Estimates for ideal, clean interfaces

{"formula": "Pnma NaMgF3(001) on Pbam Bi2Al4O9(010)", "xc": "ML-predicted r²SCAN+rVV10", "work of separation [J/m²]": 0.4}
{"formula": "face-centered cubic rhodium (110)/tetragonal cadmium tin phosphide (110)", "xc": "ML-predicted r²SCAN+rVV10", "remark": "this method failed a lab check: work of separation", "work of separation [J/m²]": 3.6}
{"formula": "P4/nmm BaZrN2(001) on Pa-3 RuTe2(100)", "xc": "ML-predicted r²SCAN+rVV10", "work of separation [J/m²]": 0.7}
{"formula": "hexagonal magnesium diboride (10-10)/orthorhombic palladium diselenide (001)", "xc": "ML-predicted r²SCAN+rVV10", "remark": "this method failed a lab check: work of separation", "work of separation [J/m²]": 1.6}
{"formula": "ReO3-type scandium fluoride (110)/cubic TiPtGe (100)", "xc": "ML-predicted r²SCAN+rVV10", "work of separation [J/m²]": 1.1}
{"formula": "R-3m RbLaO2(10-14) on P-4m2 Si3Ge(112) [diamond structure (110)]", "xc": "ML-predicted r²SCAN+rVV10", "work of separation [J/m²]": 0.8}
{"formula": "monoclinic Ni3Sn4 (20-1)/orthorhombic Ir3Si4 (100)", "xc": "ML-predicted r²SCAN+rVV10", "work of separation [J/m²]": 2.5}
{"formula": "cubic sodium bromide (100)/orthorhombic iron diselenide (101)", "xc": "ML-predicted r²SCAN+rVV10", "work of separation [J/m²]": 0.5}
{"formula": "cubic platinum diphosphide (110)/cubic cobalt(II,III) oxide (110)", "xc": "ML-predicted r²SCAN+rVV10", "work of separation [J/m²]": 2.2}
{"formula": "WC-type zirconium monotelluride (10-10)/monoclinic lanthanum tantalate (100)", "xc": "ML-predicted r²SCAN+rVV10", "remark": "this method failed a lab check: work of separation", "work of separation [J/m²]": 0.5}
{"formula": "rhombohedral sodium bifluoride (01-12)/α-SeO2 (100)", "xc": "ML-predicted r²SCAN+rVV10", "work of separation [J/m²]": 0.4}
{"formula": "hexagonal thulium (0001)/β-Li3Sb (111)", "xc": "ML-predicted r²SCAN+rVV10", "remark": "this method failed a lab check: work of separation", "work of separation [J/m²]": 1.3}